# Surrogate-model predictions for known or invented materials (not simulated directly)

At the ML model of the study of a defect (r2SCAN, against HSE06's band edges) level, Co on Al's site in Ga7AlAs8 [F-43m] (remark: further charges may be stable) shows a defect's formation energy in mid-gap, under the growth that favours it of 0.88 eV.
According to ML-r2SCAN+rVV10, rhombohedral Zr2CuAsTe2 [R-3m] has an estimated band gap of 0.00 eV.
According to ML-r2SCAN+rVV10, amorphous Si37Nb33Ge30 oxide (remark: a learned potential made the glass) has a density of 3.27 g/cm³.
According to ML-DFT (r2SCAN), a dilute Co solute in Cr [Im-3m] has a heat of solution from its element of 0.55 eV.
At the ML-r2SCAN with HSE06's shift level, amorphous Nb93Ca7 oxide (remark: a learned potential made the glass; this method failed a lab check) shows an estimated Tauc gap of 4.18 eV.
At the ML-DFT (r2SCAN) level, Nb and Al on each other's sites in AlNbO4 [P2/c] (charge: 0) shows an energy to exchange two nearby atoms of 1.52 eV.
According to ML-r2SCAN+rVV10, Li2Hf2TiTe3Mo6Se9 [P2/m] has a formation energy of -0.90 eV per atom.
At the ML-HSE06 + spin-orbit coupling level, an In0.125Ga0.875Sb/In0.125Al0.625Ga0.25Sb heterostructure, (001) orientation, at the in-plane lattice constant of In0.75Al0.25As (remark: this method failed a lab check) shows an electron barrier from the first layer into the second of 0.24 eV.
At the ML-DFT (r2SCAN) level, V2SbS10 [P21212] shows an electronic permittivity by r2SCAN of 5.70.
According to ML-DFT (r2SCAN), La2HfTa2Mo2O16 [P-1] has an estimated band gap of 3.52 eV.
At the ML model of a dielectric-dependent hybrid + spin-orbit coupling level, a BaSnO3/LaLu0.75Y0.25O3 heterostructure, (001) orientation, at the in-plane lattice constant of Ca0.5Pb0.5Hf0.25Sn0.75O3 (remark: this method failed a lab check) shows a hole barrier from the first layer into the second of -1.12 eV.
At the ML-DFT (r2SCAN) level, Ba8AgAu5 [I-4] shows an estimated band gap of 0.00 eV.
According to ML-r2SCAN+rVV10, monolayer SnO on NiAl(110) has a unrelaxed work of separation of 1.15 J/m².
According to ML-r2SCAN+rVV10, orthorhombic C16Cs6O10V2 [Amm2] has a shear modulus of 7.5 GPa.
According to ML-DFT (r2SCAN), Li5B65Sb4N6 [Cc] has an electronic permittivity of 7.44.
According to ML-r2SCAN+rVV10, triclinic AsF3·2HF [P1] has an estimated band gap of 6.02 eV.
According to ML-r2SCAN+rVV10 with HSE06 band edges, a TiS2 contact to ML PdSe2 (remark: this method failed a lab check) has an electron barrier of 1.77 eV.
At the ML-PBE0 level, orthorhombic Zr6Ba5Ge2O21 [P21212] (remark: without LO-TO splitting) shows a highest zone-center phonon of 862 cm⁻¹.
According to ML-r2SCAN with HSE06 band edges, Mg on the Lu site (Mg_Lu) in tetragonal NbLuO4 [I41/a] (remark: further charges may be stable) has a transition level above valence band (+1/0) of 0.62 eV.
According to ML-DFT (r2SCAN), the PdZn/4H-SiC(0001) metal-semiconductor junction has an interface energy of 1.71 J/m².
At the ML-r2SCAN with HSE06 band edges level, Sn on the In site (Sn_In) in rhombohedral GaInO3 [R-3] (remark: further charges may be stable) shows a transition level above valence band (+1/0) of 3.39 eV.
According to ML-DFT (r2SCAN), an isolated Al solute atom in hexagonal Ti [P63/mmc] has a heat of solution from its element of -1.01 eV.
According to ML-r2SCANh, MnC4N6 [Pnnm] has an electronic permittivity of 2.64.
According to ML-r2SCAN+rVV10, a NaCl-type TbN(100)/cubic CdS(110) junction (remark: this method failed a lab check) has a work of separation of 0.74 J/m².
According to ML-DFT (r2SCAN), amorphous iron-nickel-hafnium (62 at.% Fe, 29 at.% Ni and 9 at.% Hf) (remark: a learned potential made the glass) has a formation energy of 0.01 eV/atom.
At the ML-DFT (r2SCAN) level, Be5Cd3As4O18 [R3m] (remark: without LO-TO splitting) shows a highest zone-center phonon of 1046 cm⁻¹.
At the ML-r2SCAN+rVV10 level, monoclinic Sc2YAs2PSe12 [C2/m] (at 300 K) shows an isotopically pure lattice thermal conductivity of 1.30 W/(m K).
According to ML-DD-RSH-CAM with spin-orbit coupling, rhombohedral CdBi2S4 [R-3m] has an estimated band gap of 1.19 eV.
According to an ML model of a dielectric-dependent hybrid + spin-orbit coupling, a Ba0.5Sr0.5HfO3/BaZrO3 heterostructure, (001) orientation, at the in-plane lattice constant of GdScO3 (remark: this method failed a lab check) has a hole barrier from the first layer into the second of -0.03 eV.
At the ML-DFT (r2SCAN) level, trigonal FeLi2O2 [P-3m1] shows an estimated band gap of 1.18 eV.
According to ML-DFT (r2SCAN), crystalline Ca3WN4 on amorphous HfO2 with 7 O/nm² between them (remark: a learned potential made the glass; this method failed a lab check) has an effective work function of 4.00 eV.
According to ML-rev-vdW-DF2, SrTeSe2 [P42/mmc] has an estimated band gap of 0.00 eV.